crystal	space group	system	method	remark	result
Si₁₈.₆Ba₁₇.₇Na₅.₉O₅₇.₈ glass	-	-	ML-r2SCAN+rVV10	a learned potential made the glass	density 4.1 g/cm³
Bi₃SbTe₆	R3̄m	O atom occupying a Te lattice site (OTe), defect formation energy minimized over growth conditions	ML-r2SCAN+rVV10 with HSE06 band edges	further charges may be stable	formation energy with Fermi level in mid gap 1.4 eV
Bi₂₆.₈Zr₁₁O₆₂.₂ glass	-	-	ML-r2SCAN+rVV10	a learned potential made the glass	density 7.6 g/cm³
bilayer InTeI	-	-	ML-r2SCAN+rVV10	this method failed a lab check	work of separation 0.20 J/m²
In₀.₆₂₅Al₀.₃₇₅P/In₀.₃₁₂₅Al₀.₆₈₇₅As (substrate: GaAs(001))	-	-	ML-HSE06 + spin-orbit coupling	this method failed a lab check	electron barrier from the first layer into the second -0.1 eV
W₁₉.₃₅Zr₆.₉₉Hf₀.₅₄O₇₃.₁₂ glass	-	-	ML-r2SCAN+rVV10	a learned potential made the glass	formation energy -2.6 eV/atom
Hf–Zr–Te–O–N glass (33.21 at.% Hf, 4.2 at.% Zr, 0.76 at.% Te, 32.77 at.% O and 29.06 at.% N)	-	-	ML-r2SCAN with HSE06's shift	a learned potential made the glass; this method failed a lab check	predicted Tauc gap 3.2 eV
HfGeSe glass (atomic ratio Hf:Ge:Se = 5:24:71)	-	-	ML-r2SCAN+rVV10	a learned potential made the glass	formation energy -0.3 eV/atom